Compound; Space group; Functional; Shear modulus [GPa]
PdCd8Al15Ge8As32; I-4; ML-r2SCAN+rVV10; 31
ordered HgTe0.5S0.5; P3m1; ML-r2SCAN+rVV10; 12
Mn8O10Cl3; P1; ML-r2SCAN+U; 36
FrRb3Sn2Cl8; P1; ML-r2SCAN+rVV10; 5
CuCoC4O4; P-43m; ML-r2SCAN+rVV10; 3.9
Al6H9C3N11; P2_1/m; ML-r2SCAN+rVV10; 25
K2CdSiTe4; I-42m; ML-r2SCAN; 12
BaPd2P4; Fddd; ML-r2SCAN+rVV10; 40
CaY2Al6; I41/amd; ML-r2SCAN; 50
RePtO; P-62m; ML-r2SCAN; 85
U2W2C3; R3m; ML-r2SCAN; 113
C19H16CrO3Si; P-1; ML-r2SCAN+rVV10; 4.7